Surrogate-model predictions

cubic CoGa(110) on an α-Ga(001) substrate by estimated r2SCAN+rVV10 => work of separation per unit area 2.13 J/m2
β′-NbRu(101) on a fluorite-type DyH₂(111) substrate by estimated r2SCAN+rVV10 => work of separation per unit area 2.65 J/m2
cubic LiI(110) on an orthorhombic ThSe₂(101) substrate by estimated r2SCAN+rVV10 => work of separation per unit area 0.4 J/m2
antifluorite Rh₂P(100) on a cubic MgPd(111) substrate by estimated r2SCAN+rVV10 => work of separation per unit area 3.21 J/m2
cubic CaF₂(111) on a trigonal CaIr₂P₂(0001) substrate by estimated r2SCAN+rVV10 => work of separation per unit area 0.57 J/m2
Pmmn RuB2(001) on P-6m2 WC(10-11) by estimated r2SCAN+rVV10 => work of separation per unit area 4 J/m2
tetragonal Zr₃Te(100) on a cubic ScAl₃(100) substrate by estimated r2SCAN+rVV10 => work of separation per unit area 2.74 J/m2
rhombohedral KLaTe₂(112̄0) on a cubic LiBr(100) substrate by estimated r2SCAN+rVV10 => work of separation per unit area 0.33 J/m2
α-Al(110) on a monoclinic Pt₃Si(101̄) substrate by estimated r2SCAN+rVV10 => work of separation per unit area 3.61 J/m2
hexagonal Hf₅Ge₃(101̄0) on a monoclinic Bi₂In₄S₉(001) substrate by estimated r2SCAN+rVV10 (remark: this method failed a lab check: work of separation) => work of separation per unit area 3.24 J/m2
orthorhombic Sb₂Se₃(100) on a tetragonal BaTe₂(112) substrate by estimated r2SCAN+rVV10 => work of separation per unit area 0.35 J/m2
hexagonal Dy(0001) on a hexagonal Hf₅Si₃(101̄1) substrate by estimated r2SCAN+rVV10 => work of separation per unit area 2.84 J/m2
Fd-3m TiW(100) [bcc (100)] on Fm-3m CeO2(110) by estimated r2SCAN+rVV10 (remark: this method failed a lab check: work of separation) => work of separation per unit area 2.94 J/m2
L10 MnPt(110) on a trigonal Ti₂O(101̄0) substrate by estimated r2SCAN+rVV10 => work of separation per unit area 4.15 J/m2
cubic TiIr₃(111) on a cubic Co₂MnSi(110) substrate by estimated r2SCAN+rVV10 => work of separation per unit area 4.79 J/m2
P213 RhSi(100) on P63/mmc Zr(0001) by estimated r2SCAN+rVV10 => work of separation per unit area 3.97 J/m2
hexagonal Hf₃Al₃C₅(0001) on a cubic LaPt₂(111) substrate by estimated r2SCAN+rVV10 => work of separation per unit area 3.57 J/m2
monoclinic Ni₅Ge₃(110) on an orthorhombic InGaN₂(010) [wurtzite (10-10)] substrate by estimated r2SCAN+rVV10 (remark: this method failed a lab check: work of separation) => work of separation per unit area 2.74 J/m2
Fm-3m CeO2(110) on Fm-3m RbI(100) by estimated r2SCAN+rVV10 => work of separation per unit area 0.35 J/m2
Im-3m Li(111) on F-43m BN(111)A by estimated r2SCAN+rVV10 (remark: this method failed a lab check: work of separation) => work of separation per unit area 2.14 J/m2
tetragonal TaO₂(100) on an orthorhombic BaZnOS(110) substrate by estimated r2SCAN+rVV10 (remark: this method failed a lab check: work of separation) => work of separation per unit area 0.81 J/m2
cubic BaMoO₃(110) on a hexagonal InGaO₃(0001) substrate by estimated r2SCAN+rVV10 (remark: this method failed a lab check: work of separation) => work of separation per unit area 2.06 J/m2
Pm-3m Sr3SnO(100) on P42/mmc PtS(101) by estimated r2SCAN+rVV10 (remark: this method failed a lab check: work of separation) => work of separation per unit area 2.18 J/m2
hexagonal NbSi₂(101̄0) on a delafossite PtCoO₂(0001) substrate by estimated r2SCAN+rVV10 => work of separation per unit area 5.94 J/m2
Na(110)–SrVO₃(110) interface by estimated r2SCAN+rVV10 (remark: this method has passed no lab check, and failed one on pairs that react) => interface separation energy 0.93 J/m2
L10 NbIr(101) on a zircon-type CaCrO₄(100) substrate by estimated r2SCAN+rVV10 (remark: this method failed a lab check: work of separation) => work of separation per unit area 2.11 J/m2
Fm-3m Pt(110) on I4/mmm Ba2HfS4(001) by estimated r2SCAN+rVV10 (remark: this method failed a lab check: work of separation) => work of separation per unit area 1.76 J/m2
Zn(0001)–LiCl(110) interface by estimated r2SCAN+rVV10 (remark: this method failed a lab check: a work of adhesion's change between two substrates) => interface separation energy 0.33 J/m2
cubic BaZrO₃(110) on an antifluorite K₂Te(110) substrate by estimated r2SCAN+rVV10 => work of separation per unit area 0.74 J/m2
P4/nmm AcOCl(001) on R-3m KSmS2(10-14) by estimated r2SCAN+rVV10 => work of separation per unit area 0.7 J/m2
α-Th(111) on a rhombohedral BaGeF₆(112̄0) substrate by estimated r2SCAN+rVV10 (remark: this method failed a lab check: work of separation) => work of separation per unit area 1.09 J/m2
tetragonal MoO₂(001) on a L21 Co₂MnGe(111) substrate by estimated r2SCAN+rVV10 => work of separation per unit area 2.6 J/m2